Machine-learning estimates, not calculations

| Crystal | Case | Functional | Result |
|---|---|---|---|
| baddeleyite-type HfO2 | Cu(Hf)–Al(Hf) | estimated HSE | binding energy Eb (positive means attraction) for Fermi level in the middle of the gap 0.18 eV |
| theta-Al2O3 | Si(O)–In(Al) | ML-HSE | binding energy Eb (positive means attraction) for (In(Al)–Si(O))^{×} formed from In(Al)^{×} + Si(O)^{×} 0.32 eV |